{"compound": "Fe3AuCa(20-1) surface", "space_group": "P21/m, #11", "method": "ML-RPBE", "adsorption energy of H by RPBE [eV]": -0.5}
{"compound": "C4H9N9O5", "space_group": "P-1, #2", "method": "ML-DD-r2SCANH with spin-orbit coupling", "predicted band gap [eV]": 4.8}